## glassy Ta0.91Si0.09O1.85N0.41
ML-r2SCAN+rVV10 results
remark: a learned potential made the glass
ΔE_form: -2.69 eV/atom

## amorphous K44Ir31Hf25 oxide
ML-r2SCAN+rVV10 results
remark: a learned potential made the glass
ΔE_form: -2.33 eV/atom

## glassy B78O22 (at.%, ρ = 2.219 g/cm³)
ML-r2SCAN+rVV10 results
remark: a learned potential made the glass
ΔE_form: -0.51 eV/atom

## glassy Ta10Ge13Sb41Te36 (at.%)
ML-r2SCAN+rVV10 results
remark: a learned potential made the glass
ΔE_form: -0.01 eV/atom

## glassy ZnO–SnO2–Ga2O3 (53.7 mol% ZnO, 32 mol% SnO2, 14.3 mol% Ga2O3)
ML-r2SCAN+rVV10 results
remark: a learned potential made the glass
ΔE_form: -1.75 eV/atom

## amorphous Si82Sc18 oxynitride with 56% N
ML-r2SCAN+rVV10 results
remark: a learned potential made the glass
ΔE_form: -1.98 eV/atom

## amorphous Mo90Sr10 oxide
ML-r2SCAN+rVV10 results
remark: a learned potential made the glass
ΔE_form: -2.36 eV/atom

## amorphous Se71Li29 oxide
ML-r2SCAN+rVV10 results
remark: a learned potential made the glass
ΔE_form: -1.32 eV/atom